Rough figures, taken from calculations and perturbed at random

Formula & System & Functional & Remark & Double donor level (2+/+) above E$_v$ [eV] \\
\hline
monoclinic hafnium dioxide & strontium-niobium pair (Sr$_{\mathrm{Hf}}$–Nb$_{\mathrm{Hf}}$) & approximate HSE06 hybrid DFT & the host may rearrange around Nb_Hf–Sr_Hf(+2); a lower state of Nb_Hf–Sr_Hf(+2) may be missing; the host may rearrange around Nb_Hf–Sr_Hf(+1) & 0.52 \\